compound, functional, remark, Young's modulus (Y) [GPa]
amorphous Ge47Sb17Te14S22, ML-r2SCAN+rVV10, a learned potential made the glass, 38.6